ML estimates for materials that may not exist (not first-principles results):

We ran ML-r2SCAN with HSE06's shift on amorphous Si0.7La0.19Zn0.11O1.66N0.09 (remark: a learned potential made the glass; this method failed a lab check) and found that its estimated Tauc gap is 5.99 eV.